Approximate values from a learned model for possibly hypothetical materials (not first-principles results)

ML-r2SCAN+rVV10 run on La6Rh2TeO3 (space group C2/m) finished: volume = 23.4 Å³ per atom